{"compound": "Se1 Si2(010) slab", "space_group": "P2/c", "method": "ML-RPBE", "CH3 adsorption energy (RPBE) [eV]": 1.4}
{"compound": "In1 Ni2 Tm2(010) slab", "space_group": "Cmmm", "method": "ML-DFT (r2SCAN)", "ΔE_C* (r2SCAN) [eV]": 2.1}
{"compound": "Cr5 Ge3(111) slab", "space_group": "C2/c", "method": "an ML model of the study of adsorption in HSE06+D4 (starting from r2SCAN's structures)", "adsorption energy of hydrogen from HSE06 with the D4 dispersion correction [eV]": -0.6}
{"compound": "Bi4 Co1 Ti2(20-1) slab", "space_group": "C2/m", "method": "an ML model of the study of adsorption in HSE06+D4 (starting from r2SCAN's structures)", "adsorption energy of sulfur from HSE06 with the D4 dispersion correction [eV]": -1.2}
{"compound": "Au1 Ca1 Co1 Pt4 Sn1(210) slab", "space_group": "P4/mmm", "method": "ML-RPBE", "ΔE_H (RPBE) [eV]": -0.5}
{"compound": "Al1 N1 Ti3(130) slab", "space_group": "Cmcm", "method": "ML-RPBE", "ΔE_Cl (RPBE) [eV]": -2.3}
{"compound": "O5 P1 Pa1(001) slab", "space_group": "P4/n", "method": "ML-DFT (r2SCAN)", "ΔE_H* (r2SCAN) [eV]": 0.5}
{"compound": "Hf4 N2 Zn1(021) slab", "space_group": "Cmcm", "method": "an ML model of the study of adsorption in HSE06+D4 (starting from r2SCAN's structures)", "adsorption energy of hydrogen from HSE06 with the D4 dispersion correction [eV]": -1.5}
{"compound": "Ga1 Ni2 Sc1 Zn2(103) slab", "space_group": "P4/mmm", "method": "ML-DFT (r2SCAN)", "ΔE_N* (r2SCAN) [eV]": -1.3}
{"compound": "orthorhombic strontium zirconate(001) slab", "space_group": "Pnma", "method": "an ML model of the study of adsorption in HSE06 (starting from r2SCAN's structures)", "hybrid-DFT (HSE06) adsorption energy for *H [eV]": 0.9}
{"compound": "S3 Ta2(001) slab", "space_group": "P2_1/m", "method": "ML-RPBE", "ΔE_O (RPBE) [eV]": -0.2}
{"compound": "Cd1 Ge1 Li2 S4(100) slab", "space_group": "I-4", "method": "an ML model of the study of adsorption in HSE06 (starting from r2SCAN's structures)", "adsorption energy E_ads of CO calculated with the HSE06 hybrid functional [eV]": -0.4}
{"compound": "As4 Zn3(100) slab", "space_group": "C2/m", "method": "ML-DFT (r2SCAN)", "ΔE_ads(CO) at the r²SCAN level [eV]": -0.3}
{"compound": "Bi2 In3 S7(021) slab", "space_group": "C2/m", "method": "ML-RPBE", "ΔE_H (RPBE) [eV]": 0.1}
{"compound": "C4 Hf2 Tc3(0001) slab", "space_group": "P6_3/mmc", "method": "ML-DFT (r2SCAN)", "ΔE_ads(OH) at the r²SCAN level [eV]": -1.4}
{"compound": "MgHf6B8C3", "space_group": "P-3m1", "system": "(01-12) surface", "method": "ML-DFT (r2SCAN)", "ΔE_H* (r2SCAN) [eV]": -1.1}
{"compound": "Cu1 Hf2 Ir1(010) slab", "space_group": "P2_1/m", "method": "ML-RPBE", "OH adsorption energy (RPBE) [eV]": -1.8}
{"compound": "La2AgIn", "space_group": "P-6m2", "system": "(21-31) surface", "method": "an ML model of the study of adsorption in HSE06 (starting from r2SCAN's structures)", "hybrid-DFT (HSE06) adsorption energy for *Cl [eV]": -2.9}
{"compound": "B1 Ta2 V1(001) slab", "space_group": "Cmmm", "method": "ML-DFT (r2SCAN)", "ΔE_O* (r2SCAN) [eV]": -3.1}
{"compound": "Cu8 Ge1(301) slab", "space_group": "I4/mmm", "method": "ML-BEEF-vdW, on RPBE's structures", "BEEF-vdW hydrogen adsorption energy E_ads [eV]": -0.2}
{"compound": "Hf4Mo5In", "space_group": "P4/mmm", "system": "(001) surface", "method": "ML-RPBE", "CO adsorption energy (RPBE) [eV]": -2.4}
{"compound": "B1 Co1 La1 N1(103) slab", "space_group": "P4/nmm", "method": "an ML model of the study of adsorption in HSE06+D4 (starting from r2SCAN's structures)", "adsorption energy of oxygen from HSE06 with the D4 dispersion correction [eV]": -1.6}
{"compound": "Tm2RhAg", "space_group": "P63/mmc", "system": "(0001) surface", "method": "ML-RPBE", "ΔE_N (RPBE) [eV]": -1.3}
{"compound": "In1 Pt1 Zr6(312) slab", "space_group": "Pm-3", "method": "an ML model of the study of adsorption in HSE06 (starting from r2SCAN's structures)", "adsorption energy E_ads of H2O calculated with the HSE06 hybrid functional [eV]": -1.1}
{"compound": "inverse Heusler Mn2CoSb(111) slab", "method": "an ML model of the study of adsorption in HSE06 (starting from r2SCAN's structures)", "hybrid-DFT (HSE06) adsorption energy for *S [eV]": -2.1}
{"compound": "Mo7 Nb1(010) slab", "space_group": "P2_1", "method": "an ML model of the study of adsorption in HSE06 (starting from r2SCAN's structures)", "hybrid-DFT (HSE06) adsorption energy for *O [eV]": -1.9}
{"compound": "Ba2H2Se", "space_group": "P-3m1", "system": "(01-11) surface", "method": "an ML model of the study of adsorption in HSE06 (starting from r2SCAN's structures)", "hybrid-DFT (HSE06) adsorption energy for *S [eV]": -0.4}
{"compound": "Al4 Cu9 Nd1(101) slab", "space_group": "I4/mcm", "method": "ML-RPBE", "OOH adsorption energy (RPBE) [eV]": 2.3}
{"compound": "Ga2 N4 Ti9(10-12) slab", "space_group": "P-3c1", "method": "ML-DFT (r2SCAN)", "ΔE_H* (r2SCAN) [eV]": -1.3}
{"compound": "Cr5 Ge1(001) slab", "space_group": "C2/m", "method": "an ML model of the study of adsorption in HSE06+D4 (starting from r2SCAN's structures)", "H2O adsorption energy (HSE06+D4) [eV]": -0.7}
{"compound": "Ga1 Ni1 Pt1(10-12) slab", "space_group": "P6_3/mmc", "method": "ML-RPBE", "ΔE_S (RPBE) [eV]": -1.2}
{"compound": "Ca2 Ga1 O1 Sr1(110) slab", "space_group": "P4/mmm", "method": "ML-RPBE", "ΔE_H (RPBE) [eV]": -0.6}